Surrogate-model predictions

crystal & method & remark & work of separation [J/m²] \\
\hline
cubic PbTe(110) covered by C15 HfMo2(110) & ML-estimated r²SCAN+rVV10 & this method failed a lab check: work of separation & 2.1 \\
zircon-type HfSiO4(101) covered by bcc Mo(110) & ML-estimated r²SCAN+rVV10 & this method failed a lab check: work of separation & 2.1 \\
trigonal SnSe2(0001) covered by rhombohedral YOF(0001) & ML-estimated r²SCAN+rVV10 & - & 0.4 \\
rhombohedral KLaO2(10-14) covered by tetragonal WO3(001) & ML-estimated r²SCAN+rVV10 & - & 0.5 \\
tetragonal Mn2Au(001) covered by tetragonal ZrAl3(101) & ML-estimated r²SCAN+rVV10 & - & 3.1 \\
Pm-3m YAg(111) on R-3c Ni3C(11-23) & ML-estimated r²SCAN+rVV10 & - & 3.2 \\
Pnma Ni2Si(100) on Pnma CaH2(100) & ML-estimated r²SCAN+rVV10 & this method failed a lab check: work of separation & 2.4 \\
P4132 Nb3Al2C(100) on Pm-3m Na3OCl(100) & ML-estimated r²SCAN+rVV10 & this method failed a lab check: work of separation & 1.9 \\
rock-salt LiF(100) covered by trigonal CaMg2Bi2(10-11) & ML-estimated r²SCAN+rVV10 & - & 0.4 \\
P-6m2 NbN(10-12) on I-4 Zr3Te(110) & ML-estimated r²SCAN+rVV10 & - & 4.6 \\
rhombohedral LaCuO3(11-20) covered by hexagonal NbB2(10-11) & ML-estimated r²SCAN+rVV10 & - & 3.1 \\
hexagonal Nb3S4(10-10) covered by CsCl-type YbPd(110) & ML-estimated r²SCAN+rVV10 & - & 2 \\
α-Pt2Si(101) covered by trigonal Zr5Te6(10-10) & ML-estimated r²SCAN+rVV10 & - & 1.9 \\
tetragonal Ti5Si4(100) covered by hexagonal YB2(10-10) & ML-estimated r²SCAN+rVV10 & - & 4.5 \\
cubic AcH2(110) covered by fcc Cu(100) & ML-estimated r²SCAN+rVV10 & - & 1.6 \\
hexagonal YGa2(0001) covered by hexagonal Ti5Si3(0001) & ML-estimated r²SCAN+rVV10 & - & 3.4 \\
hexagonal AlN(10-10) covered by tetragonal RbN3(101) & ML-estimated r²SCAN+rVV10 & - & 0.9 \\
cubic RbAu(110) covered by cubic PtSn2(110) & ML-estimated r²SCAN+rVV10 & this method failed a lab check: work of separation & 0.9 \\
TiAl(101) on NaF(110) (rock salt structure) & ML-estimated r²SCAN+rVV10 & this method failed a lab check: a work of adhesion's change between two substrates & 0.8 \\
P4/mmm MnPt(001) on Fd-3m LiGa(100) & ML-estimated r²SCAN+rVV10 & - & 2.9 \\
InSe(0001) [P6_3/mmc] covered by hexagonal Cd(10-10) & ML-estimated r²SCAN+rVV10 & this method failed a lab check: work of separation & 0.3 \\
cubic YZn(100) covered by cubic BaNbO3(111) & ML-estimated r²SCAN+rVV10 & - & 2 \\
bcc W(100) covered by cementite-type Cr3C(001) & ML-estimated r²SCAN+rVV10 & - & 6 \\
CuZn(110)/anti-CdI2-type Ta2C(01−11) & ML-estimated r²SCAN+rVV10 & this method has passed no lab check, and failed one on pairs that react & 3 \\
cubic K2Pt(111) covered by cubic SiC2N4(111) & ML-estimated r²SCAN+rVV10 & - & 1.2 \\